We used a machine-learned model to estimate what the named method would give for every value below; these are not calculations or measurements. Some random noise has been added.

The surrogate r2SCAN+rVV10 relaxed film-substrate work of separation for the CuAu(101)/Si-ended X1 oxyorthosilicate-type La2SiO5(010) interface with 6.5 atoms/nm² of B (remark: this method failed a lab check: a work of adhesion's change between two substrates) is 1.34 J/m2.
According to surrogate HSE06, the defect-pair binding energy (all species neutral, positive for attraction) for Zr at an interstitial site in the first coordination shell of Sr on the Sn sublattice in SnO2 equals about 5.4 eV.
With the surrogate HSE06 functional, the defect binding energy (pair and separate parts all uncharged, positive means bound) for the V_O defect directly beside Te occupying one O site in ZrSiO4 works out to 1.3 eV.
Next is the Mn interstitial and substitutional Sc on the Ge site on neighbouring sites in SiGe, ordered as zinc blende (the real alloy is random) (remark: all defects neutral), where surrogate HSE06 puts the defect-pair binding energy at 1.75 eV.
Method: surrogate HSE06; property: pairwise binding energy; structure: interstitial Zn captured by the V_Zn defect in ZnS (F-43m) (remark: all defects neutral); value: 6.22 eV.
If surrogate HSE06 is used for an interstitial Pt atom attached to a cluster of three B substituted next to a vacancy in Si (Fd-3m), the resulting attachment energy (one extra neutral interstitial joining a neutral cluster, positive if bound) is 4.1 eV.
The surrogate HSE06 prediction for the defect binding energy (pair and separate parts all uncharged, positive means bound) of a pair of adjacent defects in germanium comprising substitutional Ru on the Ge site and the F-on-Ge substitution is 1.8 eV.
Surrogate HSE06 puts the binding energy (drop in energy from two distant neutral defects to one neutral pair) for the nearest-neighbour configuration of Mn on the Si sublattice and the Cr-on-Si substitution in Si (Fd-3m) at 2.0 eV.
At the surrogate r2SCAN level, the dopant segregation energy (best interface site relative to the semiconductor interior, negative if the interface is preferred) for the Ni interstitial at the boundary between Si(111) and a film of VGe2 (remark: an idealized interface) is -1.9 eV.
Next is Na occupying one Ti site with P occupying one Ti site as its nearest neighbour in TiO2 (P42/mnm), where surrogate HSE06 puts the neutral complex binding energy at 3.47 eV.
